{"formula": "film of IrO2 on SiGe(001)", "xc": "ML-r2SCAN with HSE06 band edges", "remark": "this method failed a lab check", "electron barrier [eV]": 0.73}
{"formula": "film of NiBi2 on AlN(10-10)", "xc": "ML-r2SCAN with HSE06 band edges", "remark": "this method failed a lab check", "electron barrier [eV]": 2.95}
{"formula": "Sr on AlGaN2(0001)", "xc": "ML-r2SCAN with HSE06 band edges", "remark": "this method failed a lab check", "electron barrier [eV]": 0.68}
{"formula": "film of Sr on GaN(000-1)", "xc": "ML-r2SCAN with HSE06 band edges", "remark": "this method failed a lab check", "electron barrier [eV]": 1.60}
{"formula": "Ag3Sb on GaAs(110)", "xc": "ML-r2SCAN with HSE06 band edges", "remark": "this method failed a lab check", "electron barrier [eV]": 0.84}
{"formula": "film of Y3Au2 on ZnSe(001)", "xc": "ML-r2SCAN with HSE06 band edges", "remark": "this method failed a lab check", "electron barrier [eV]": 0.48}
{"formula": "VPt on 3C-SiC(001)", "xc": "ML-r2SCAN with HSE06 band edges", "remark": "this method failed a lab check", "electron barrier [eV]": 0.65}
{"formula": "film of Re2P on SiGe(110)", "xc": "ML-r2SCAN with HSE06 band edges", "remark": "this method failed a lab check", "electron barrier [eV]": 0.65}